Estimates for ideal, clean interfaces

ML-estimated r2SCAN+rVV10 predicts that TaAs(001) on ThTe(110) has a work of separation per unit area of 2.9 J/m^2.
ML-estimated r2SCAN+rVV10 gives La(111) bonded to corundum-type Al2O3(01−12) (remark: this method failed a lab check: a work of adhesion's change between two substrates) an interface separation energy of 1.6 J/m^2.
ML-estimated r2SCAN+rVV10 predicts that Pt2Si(100) on In(110) has a work of separation per unit area of 2.2 J/m^2.
ML-estimated r2SCAN+rVV10 gives Cmce LaOS(110) on P-3m1 PtS2(0001) a work of separation per unit area of 0.5 J/m^2.
ML-estimated r2SCAN+rVV10 predicts that NdOBr(001) on Cu3NbSe4(100) has a work of separation per unit area of 0.5 J/m^2.
ML-estimated r2SCAN+rVV10 gives Pnma MoGe2(101) on P63mc CdSe(10-10) (remark: this method failed a lab check: work of separation) a work of separation per unit area of 1.1 J/m^2.
ML-estimated r2SCAN+rVV10 predicts that I-42m Cu2ZnGeS4(110) on I-42d ZnGeP2(110) has a work of separation per unit area of 0.9 J/m^2.
ML-estimated r2SCAN+rVV10 gives Ag2ZnSiO4(010) on Ge2Sb2Te5(0001) a work of separation per unit area of 0.5 J/m^2.
ML-estimated r2SCAN+rVV10 gives PdTe(10-10) on Sb2Te(0001) a work of separation per unit area of 0.4 J/m^2.
ML-estimated r2SCAN+rVV10 gives Pbam PbZrO3(100) on Fm-3m GeTe(110) a work of separation per unit area of 0.5 J/m^2.
ML-estimated r2SCAN+rVV10 gives P4/nmm CuMnAs(001) on I4/mmm TaNi2(110) a work of separation per unit area of 3.9 J/m^2.
ML-estimated r2SCAN+rVV10 predicts that YPt3(111) on Pt3Ge(101) has a work of separation per unit area of 3.4 J/m^2.
ML-estimated r2SCAN+rVV10 gives KTaO3(100) on CaO(100) a work of separation per unit area of 0.4 J/m^2.
ML-estimated r2SCAN+rVV10 gives I4/mmm ZrH2(112) on I41/amd Sn(100) a work of separation per unit area of 1.9 J/m^2.
ML-estimated r2SCAN+rVV10 gives I4/mcm W5Si3(110) on Fm-3m Pb(111) a work of separation per unit area of 2.3 J/m^2.
ML-estimated r2SCAN+rVV10 predicts that Ba3P14(010) on InSb(100) has a work of separation per unit area of 0.7 J/m^2.
ML-estimated r2SCAN+rVV10 predicts that P63/mmc ScTe(10-10) on P63/mcm Hf5Ge3(0001) has a work of separation per unit area of 1.4 J/m^2.
ML-estimated r2SCAN+rVV10 gives V2C(111) on In(110) a work of separation per unit area of 2.7 J/m^2.
ML-estimated r2SCAN+rVV10 gives CoAl(110) bonded to TaN-terminated tungsten carbide-type TaN(10−11) (remark: this method has passed no lab check, and failed one on pairs that react) an interface separation energy of 3.4 J/m^2.
ML-estimated r2SCAN+rVV10 gives BaPd(010) on Te2SO7(010) (remark: this method failed a lab check: work of separation) a work of separation per unit area of 0.9 J/m^2.
ML-estimated r2SCAN+rVV10 predicts that LaRh2(100) on V(100) has a work of separation per unit area of 4.4 J/m^2.
ML-estimated r2SCAN+rVV10 predicts that Pm-3m RbCaF3(100) on Pnma ThS2(100) has a work of separation per unit area of 0.8 J/m^2.
ML-estimated r2SCAN+rVV10 gives Sc(0001) bonded to Sr-terminated SrHfO3(010) (remark: this method failed a lab check: a work of adhesion's change between two substrates) an interface separation energy of 1.4 J/m^2.
ML-estimated r2SCAN+rVV10 gives Mo5Si3(110) on BaMoO3(111) a work of separation per unit area of 3 J/m^2.
ML-estimated r2SCAN+rVV10 gives SrRuO3(100) on cubic CdSe(110) (remark: this method failed a lab check: work of separation) a work of separation per unit area of 1 J/m^2.
ML-estimated r2SCAN+rVV10 gives Pd2Si(10-10) on YTaO4(11-1) (remark: this method failed a lab check: work of separation) a work of separation per unit area of 1.1 J/m^2.
ML-estimated r2SCAN+rVV10 predicts that P6/mmm YCo5(11-21) on I4/m Nb4N5(100) has a work of separation per unit area of 2.7 J/m^2.
ML-estimated r2SCAN+rVV10 gives Er(10-11) on Ta2Se(001) a work of separation per unit area of 1.7 J/m^2.
ML-estimated r2SCAN+rVV10 gives Bi(0001) on SrO(110) (rock salt structure) (remark: this method failed a lab check: a work of adhesion's change between two substrates) an interface separation energy of 0.6 J/m^2.
ML-estimated r2SCAN+rVV10 predicts that LaOF(001) on LaOS(201) has a work of separation per unit area of 1.3 J/m^2.
ML-estimated r2SCAN+rVV10 predicts that P-6m2 TaN(10-10) on P4/mmm TiAl(001) has a work of separation per unit area of 5.4 J/m^2.
ML-estimated r2SCAN+rVV10 predicts that SrRuO3(010) on BaMoO3(110) has a work of separation per unit area of 1.4 J/m^2.